interface between crystalline TaVC<sub>2</sub> and amorphous HfO<sub>2</sub>, with 2 interfacial O atoms per nm² by ML-r²SCAN (remark: a learned potential made the glass; this method failed a lab check) → effective work function 5.02 eV